Surrogate-model predictions for materials that may not exist (not calculations).

ML-DFT (r2SCAN) run on VW₄Zn (C2/m, #12) finished: total solar absorptance of an opaque surface = 39.8 %
ML-DFT (r2SCAN) run on CaLa8Co2 (C2/m) finished: visible light transmittance of a 10 nm film = 22.4 %
ML-DFT (r2SCAN) run on Sr4Ca5La3Nb2O18 (R-3m) finished: ρλ along the worst axis = 402 ×10⁻¹⁶ Ω m²
ML-r²SCAN+rVV10 run on tetragonal ZnSiAs₂(110)/NaCl-type NaH(100) finished: interfacial dipole energy = 1.54 eV
ML-DFT (r2SCAN) run on Na₂(OH)I (P2₁/m, #11) finished: position of the strongest infrared absorption band = 572 cm⁻¹
ML-DFT (r2SCAN) run on Y₄Cu₃Zn (Pmmm, #47) finished: visible light transmittance of a 10 nm film = 44.7 %
ML-DFT (r2SCAN) run on LaRhPtAu (P6̄m2, #187) finished: lowest unscreened intraband plasma energy over electric-field directions = 2.92 eV
ML-HSE06+D3 run on Mg₃SnGe₂N₆ (P1, #1) finished: total magnetic moment per atom = 0.000 μ_B/atom
ML-r²SCAN+rVV10 shifted to the HSE06 gap run on C₁₀H₂₀Cl₂CuPt₄O₁₀ (P1̄, #2) finished: RI at 589 nm = 1.81
ML-DFT (r2SCAN) run on Fr₄K₂CuSi₂O₈ (P4₂/mnm, #136), at 300 K finished: median phonon mean free path for heat conduction = 10.8 nm
ML-r²SCAN+rVV10 and r²SCAN run on Ca₈Cu₂O₉ (C2/m, #12) finished: hole Fröhlich coupling constant = 8.3
ML-DFT (r2SCAN) run on HfPd₉Al₂ (P4/mmm, #123) finished: elastic tensor component C66 = 93.9 GPa
ML-r²SCAN+U run on Fe2PO4 (C2/m) finished: band-gap shift per unit pressure = -5 meV/GPa
ML-r²SCAN and r²SCAN+rVV10 run on InSiSe (R3̄m, #166) finished: α_e = 13.5 Å³ per formula unit
ML-DFT (PBEsol) run on BaSrPdSi (R3m, #160) finished: total magnetic moment per atom = 0.002 μ_B/atom
ML-DFT (r2SCAN) run on In₇Au₄B (Cm, #8) finished: volumetric mass density = 10.1 g/cm3
ML-DFT (r2SCAN) run on Pt₂PdGe (I4̄m2, #119) finished: ε_2 at 5 eV excluding the intraband (Drude) term = 7.59
ML-r²SCAN and HSE06 run on CaTh₄(AsO₄)₆ (C2, #5) finished: position of the strongest infrared absorption band = 766 cm⁻¹
ML-DFT (r2SCAN) run on Y₂Rh₅P₂ (P4/mmm, #123) finished: V/N = 16.1 Å3/atom
ML-r²SCAN+rVV10 run on Sr₆PN₂ (C2/m, #12) finished: largest principal value of ω_p = 2.18 eV
ML-DFT (r2SCAN) run on ZrSc₂Sn₁₈Rh₁₂ (Cc, #9) finished: elastic tensor component C13 = 85 GPa
ML-r²SCAN+rVV10 run on trigonal Si₃N₄(101̄0)/rhombohedral Al₂O₃(0001) finished: interfacial dipole energy = 1.45 eV
ML-r²SCAN with HSE06's shift run on Ta₂₁.₂Hf₈.₆O₇₀.₂ glass (remark: a learned potential made the glass; this method failed a lab check) finished: refractive index at a wavelength of 633 nm = 2.096
ML-DFT (r2SCAN) run on Nb₄In₅Pd₃Ru₆Rh₆ (Pmm2, #25) finished: ε_2 at 1.5 eV excluding the intraband (Drude) term = 35.7